Estimates, from a fitted model

Columns: ML-estimated Debye θ [K]; ML-estimated bulk modulus K [GPa]; ML-estimated volume per atom [Å³]
NbAl1.82Cu0.18 [P63/mmc] | 503, 140, 15.9
Mn3MoIr | 390, 180, 13.6
Al0.89Fe1.11CrSb | 361, 110, 15.5
MgYHf4 | 238, 80, 24
AlCr2Ag | 351, 110, 14.9
Tm3Cu3Te5Se10 | 182, 40, 25
Hf2FeNi10 | 378, 200, 12.3
TiNiPd | 347, 170, 13.8
Ba0.05Xe0.95 | 68.1, 4.4, 59
Cu0.03Ta0.4Nb0.6S2 | 273, 57, 19.2
Mg3Pb | 225, 38, 24
Na0.6Al0.98Si1.4Ga0.014 | 407, 55, 20
TbO2Ge2 | 315, 90, 16.4
TiCe2Ga4 | 275, 79, 21
GeAsAu | 221, 70, 21
TiNi2N | 446, 220, 10.5
MnGeS | 320, 59, 17.9
Mg2Si0.75Ge0.25 | 546, 55, 21
Li3Ga | 327, 27, 16.4
Cu12Sc4O13 | 348, 120, 11.9
Si7Pd4 | 379, 140, 15.5
LaSr0.9Ba0.1NiO4 | 393, 130, 13.2
Fe3PdPb4 | 181, 69, 19.9
Y3NbCo18As14 | 386, 160, 14.0